Estimated by a model fitted to DFT

Na(110)/TaSi2(11−21) interface | ML-predicted r2SCAN+rVV10 (remark: this method has passed no lab check, and failed one on pairs that react) | interface separation energy: 1.29 J m⁻²
orthorhombic TiB(101)/hexagonal Ti2AlN(0001) | ML-predicted r2SCAN+rVV10 | work of separation per unit area: 4.77 J m⁻²
TaN(10-11) (P-6m2)/tetragonal Sn(110) | ML-predicted r2SCAN+rVV10 | work of separation per unit area: 2.83 J m⁻²
Fm-3m HoS(100) on Fd-3m YNi2(100) | ML-predicted r2SCAN+rVV10 | work of separation per unit area: 1.94 J m⁻²
orthorhombic Cu3Al(100)/tetragonal HgCdTe2(100) [zincblende (110)] | ML-predicted r2SCAN+rVV10 (remark: this method failed a lab check: work of separation) | work of separation per unit area: 1.13 J m⁻²
cubic NaBr(100)/tetragonal Rb2CaH4(001) | ML-predicted r2SCAN+rVV10 | work of separation per unit area: 0.19 J m⁻²
P63/mmc NbSe2(0001) on Pm-3m LiTl(110) | ML-predicted r2SCAN+rVV10 | work of separation per unit area: 1.22 J m⁻²
P21/c Co2Al9(001) on F-43m AlP(100) | ML-predicted r2SCAN+rVV10 (remark: this method failed a lab check: work of separation) | work of separation per unit area: 1.97 J m⁻²
hexagonal Tb(0001)/cubic TbTe(100) | ML-predicted r2SCAN+rVV10 | work of separation per unit area: 1.31 J m⁻²
Fm-3m Ar(110) on R-3c LaAlO3(0001) | ML-predicted r2SCAN+rVV10 | work of separation per unit area: 0.16 J m⁻²
hexagonal NbSe2(0001)/tetragonal Nb5Se4(110) | ML-predicted r2SCAN+rVV10 | work of separation per unit area: 0.82 J m⁻²
hexagonal InN(0001)A/rhombohedral Bi2Se3(0001) | ML-predicted r2SCAN+rVV10 | work of separation per unit area: 0.96 J m⁻²
tetragonal YVO4(100)/cubic Cs2PtCl6(111) | ML-predicted r2SCAN+rVV10 | work of separation per unit area: 0.38 J m⁻²
rhombohedral Zr3O(0001)/hexagonal AuSn(0001) | ML-predicted r2SCAN+rVV10 | work of separation per unit area: 3.39 J m⁻²
P63/mmc Nb2AlC(0001) on Fm-3m Cu(100) | ML-predicted r2SCAN+rVV10 | work of separation per unit area: 4.34 J m⁻²
Pm-3m NdZn(110) on Fd-3m LuRh2(110) | ML-predicted r2SCAN+rVV10 | work of separation per unit area: 3.44 J m⁻²
hexagonal LiPd(10-11)/cubic MgO(100) | ML-predicted r2SCAN+rVV10 (remark: this method failed a lab check: work of separation) | work of separation per unit area: 0.81 J m⁻²
R-3m Ba3Nb2O8(0001) on P63/mmc K3Bi(0001) | ML-predicted r2SCAN+rVV10 | work of separation per unit area: 0.94 J m⁻²
cubic ZnGa2O4(110)/hexagonal SrP(10-10) | ML-predicted r2SCAN+rVV10 | work of separation per unit area: 1.79 J m⁻²
rhombohedral PtCoO2(0001)/hexagonal Zr5Al3C(0001) | ML-predicted r2SCAN+rVV10 | work of separation per unit area: 6.25 J m⁻²
tetragonal TiH2(112)/hexagonal NiAs(10-10) | ML-predicted r2SCAN+rVV10 | work of separation per unit area: 1.91 J m⁻²
tetragonal BaWO4(101)/HfO2(010) (Pbca) | ML-predicted r2SCAN+rVV10 | work of separation per unit area: 0.97 J m⁻²
rhombohedral LaAlO3(10-14)/orthorhombic YFeO3(100) | ML-predicted r2SCAN+rVV10 | work of separation per unit area: 3.79 J m⁻²
I41md NbAs(101) on R32 Ni3Se2(01-12) | ML-predicted r2SCAN+rVV10 | work of separation per unit area: 2.38 J m⁻²